Machine-learning estimates, not calculations

Crystal & Symmetry & Case & Method & Remark & Result \\
\hline
2H-MoS2 & P63/mmc & Br on S's site next to interstitial Cu & ML-estimated HSE & - & binding energy (positive if they attract) (Br_S(+1) + Cu_i(0) → Br_S–Cu_i(+1)) 0 eV \\
wurtzite AlN & P6$_3$mc, hexagonal & complex formed by a Lu substitutional on Al and an Y substitutional on Al (Lu$_{Al}$–Y$_{Al}$) & surrogate HSE & - & binding energy (positive if they attract) (between neutral defects) -0.11 eV \\
4H-SiC & - & complex formed by a B substitutional on C and N in an interstitial position (B$_{C}$–N$_{i}$) & surrogate HSE & shallow levels aren't counted & transition level above valence band (0/-1) 2.34 eV \\
ZB InP & - & complex formed by a Se substitutional on P and C in an interstitial position (Se$_{P}$–C$_{i}$) & ML-HSE & - & binding energy (positive if they attract) (Se_P(+1) + C_i(-1) → Se_P–C_i(0)) 0.54 eV \\
β-Ga$_2$O$_3$ & - & complex formed by a La substitutional on Ga and Cr in an interstitial position (La$_{Ga}$–Cr$_{i}$) & ML-HSE & - & binding energy (positive if they attract) (between neutral defects) 0.21 eV \\
2H-WSe$_2$ & - & complex formed by a Ba substitutional on W and a N substitutional on Se (Ba$_{W}$–N$_{Se}$) & ML-predicted HSE & shallow levels aren't counted & transition level above valence band (-1/-2) 0.99 eV \\
hafnon (HfSiO$_4$) & - & silicon divacancy (Va$_{Si}$–Va$_{Si}$) & ML-predicted HSE & shallow levels aren't counted & transition level above valence band (-2/-4) 3.4 eV \\
monoclinic HfZrO$_4$ (hafnium zirconium oxide) & Pc, monoclinic & complex formed by a Ca substitutional on Hf and a vacant Zr site (Ca$_{Hf}$–Va$_{Zr}$), ordered alloy & ML-predicted HSE & shallow levels aren't counted & transition level above valence band (-4/-6) 2.4 eV \\
Si-I & - & complex formed by substitutional Pt and Cu in an interstitial position (Pt$_{Si}$–Cu$_{i}$) & surrogate HSE & - & binding energy (positive if they attract) (Fermi level at the valence band's top) 0.05 eV \\
bixbyite In2O3 & Ia-3 & vacancy of O next to interstitial F & ML-predicted HSE & - & binding energy (positive if they attract) (v_O(+2) + F_i(-1) → v_O–F_i(+1)) 1.51 eV \\
baddeleyite (ZrO$_2$) & - & complex formed by Cr in an interstitial position and Cr in an interstitial position (Cr$_{i}$–Cr$_{i}$) & surrogate HSE & - & binding energy (positive if they attract) (Cr_i(+1) + Cr_i(+1) → Cr_i–Cr_i(+2)) 0.34 eV \\
monoclinic HfO2 & P21/c & As on O's site next to N on O's site & surrogate HSE & shallow levels aren't counted & transition level above valence band (+6/+4) 1.24 eV \\
hexagonal GaN & - & complex formed by a Sc substitutional on Ga and a Si substitutional on N (Sc$_{Ga}$–Si$_{N}$) & estimated HSE & shallow levels aren't counted & transition level above valence band (+5/+3) 0.11 eV \\
A-type La$_2$O$_3$ & - & complex formed by a Mg substitutional on La and a Re substitutional on La (Mg$_{La}$–Re$_{La}$) & estimated HSE & - & binding energy (positive if they attract) (Mg_La(-1) + Re_La(+1) → Mg_La–Re_La(0)) 0.35 eV \\
rhombohedral LiTaO$_3$ (lithium tantalum oxide) & R3c, rhombohedral & Sn diffusing interstitially, rhombohedral, q=+4 & ML-r²SCAN & - & migration barrier 2.51 eV \\
cubic GaP & - & complex formed by a Cd substitutional on Ga and vanadium in an interstitial position & ML-estimated HSE & - & binding energy (positive if they attract) (Cd_Ga(-1) + vanadium_i(+2) → Cd_Ga–vanadium_i(+1)) 0.97 eV \\